Surrogate-model predictions

According to ML-HSE06, carbon replacing a boron atom paired with lithium at a boron site in bulk hexagonal BN (remark: shallow levels aren't counted) has a +1/0 level, VBM-referenced of 0.92 eV.